Rough figures, taken from calculations and perturbed at random

Within approximate HSE06, the first-neighbour pair formed by the N_O substitutional defect and the F-on-O substitution in monoclinic HfO2 (remark: F_O–N_O(+6) may not be converged; N_O(+5) may not be converged) is found to have a binding energy of the complex formed via F_O(+1) + N_O(+5) → F_O–N_O(+6) of -0.63 eV.